According to ML-DFT-PBEsol, TbWB (space group Cmcm) has a modulus of elasticity of 176 GPa.
According to ML-DFT (r2SCAN), Ca₁₃In₃Ga₄Ni₃Ge₄Ir (space group Pm, No. 6) has a modulus of elasticity of 69 GPa.
According to ML-DFT (r2SCAN), SrMg₃Si₂ (space group C2/m, No. 12) has a modulus of elasticity of 82 GPa.
At the ML-DFT (r2SCAN) level, Zr₃Fe₃Ge₃C₄ (space group P6₃/mmc, No. 194) shows a modulus of elasticity of 245 GPa.